melt-quenched amorphous 39.9K2O-47.6SnO2-12.6SiO2 (mol%) by ML-r2SCAN+rVV10 (remark: a learned potential made the glass) -> Young's modulus (Y) 40.3 GPa
LaCuOS (space group No. 129), Rb dopant on a La site (Rb_La), in the growth that favours it most by ML-r2SCAN with HSE06 band edges (remark: further charges may be stable) -> defect formation energy at mid-gap 0.22 eV
melt-quenched amorphous Ge32Se57S11 by ML-DFT-HSE06 (remark: a learned potential made the glass) -> estimated Eg excluding tail states 2.33 eV
AsSO5 (space group No. 2), at 300 K by ML-DFT-r2SCAN -> isotopically pure lattice thermal conductivity 3.00 W/m·K